According to ML-r2SCAN, Ni8Sn2Sb (space group Immm) (remark: without LO-TO splitting) has a highest Γ-point phonon frequency of 279 cm^-1.

According to ML-r2SCAN, orthorhombic CrMn7Ge16 (space group Cmmm, #65) (remark: without LO-TO splitting) has a highest Γ-point phonon frequency of 287 cm^-1.

At the ML-r2SCAN+rVV10 level, monoclinic EuSrBaI6 (space group C2/m, #12) (remark: without LO-TO splitting) shows a highest Γ-point phonon frequency of 132 cm^-1.

According to ML-r2SCANh, rhombohedral MgGeCo2O6 (space group R-3, #148) (remark: without LO-TO splitting) has a highest Γ-point phonon frequency of 729 cm^-1.

At the ML-r2SCAN+rVV10 level, monoclinic PuFr2O2Cl4 (space group C2/m, #12) (remark: without LO-TO splitting) shows a highest Γ-point phonon frequency of 926 cm^-1.

According to ML-r2SCAN, C21H17NO (space group P21) (remark: without LO-TO splitting) has a highest Γ-point phonon frequency of 3213 cm^-1.

According to ML-r2SCAN+rVV10, monoclinic Sc2Cu2Te3S (space group C2, #5) (remark: without LO-TO splitting) has a highest Γ-point phonon frequency of 322 cm^-1.

According to ML-r2SCAN, triclinic MoAlS2Cl3O9 (space group P-1, #2) (remark: without LO-TO splitting) has a highest Γ-point phonon frequency of 1237 cm^-1.

At the ML-r2SCAN level, Li8PbO6 (space group R-3) (remark: without LO-TO splitting) shows a highest Γ-point phonon frequency of 628 cm^-1.

At the ML-r2SCAN+rVV10 level, ScGaSeS (space group P-3m1) (remark: without LO-TO splitting) shows a highest Γ-point phonon frequency of 340 cm^-1.

At the ML-r2SCAN level, triclinic PdIn2TlBeF10 (space group P-1, #2) (remark: without LO-TO splitting) shows a highest Γ-point phonon frequency of 747 cm^-1.

According to ML-r2SCAN+U, CeCoBO5 (space group P31) (remark: without LO-TO splitting) has a highest Γ-point phonon frequency of 1017 cm^-1.

According to ML-r2SCAN+rVV10, rhombohedral AlInZn3Se6 (space group R3, #146) (remark: without LO-TO splitting) has a highest Γ-point phonon frequency of 359 cm^-1.

At the ML-r2SCAN level, orthorhombic VIn3O7 (space group C222_1, #20) (remark: without LO-TO splitting) shows a highest Γ-point phonon frequency of 840 cm^-1.

At the ML-r2SCAN+rVV10 level, Mn3CdTe4 (space group P-4m2) (remark: without LO-TO splitting) shows a highest Γ-point phonon frequency of 208 cm^-1.

At the ML-r2SCAN+rVV10 level, SrSnP2Se8 (space group P-3) (remark: without LO-TO splitting) shows a highest Γ-point phonon frequency of 463 cm^-1.

At the ML-r2SCAN level, Mg3TiO5 (space group Amm2) (remark: without LO-TO splitting) shows a highest Γ-point phonon frequency of 723 cm^-1.

According to ML-r2SCAN, trigonal Y4Ge10Te15 (space group P321, #150) (remark: without LO-TO splitting) has a highest Γ-point phonon frequency of 199 cm^-1.

According to ML-r2SCAN+rVV10, monoclinic AlBa2AgS4 (space group P2_1/m, #11) (remark: without LO-TO splitting) has a highest Γ-point phonon frequency of 471 cm^-1.

At the ML-HSEsol level, Nb2GaAlSi2 (space group P4mm) (remark: without LO-TO splitting) shows a highest Γ-point phonon frequency of 416 cm^-1.

At the ML-r2SCAN+rVV10 level, monoclinic KB2N2H11 (space group P2_1/c, #14) (remark: without LO-TO splitting) shows a highest Γ-point phonon frequency of 3430 cm^-1.

At the ML-r2SCAN+rVV10 level, tetragonal Au2Cu2NbNaN6 (space group P4_122, #91) (remark: without LO-TO splitting) shows a highest Γ-point phonon frequency of 1218 cm^-1.

At the ML-r2SCAN+U level, monoclinic Ag2CuTiTh3O10 (space group Cm, #8) (remark: without LO-TO splitting) shows a highest Γ-point phonon frequency of 736 cm^-1.

At the ML-r2SCAN level, tetragonal YLaNa2F8 (space group I-4m2, #119) (remark: without LO-TO splitting) shows a highest Γ-point phonon frequency of 447 cm^-1.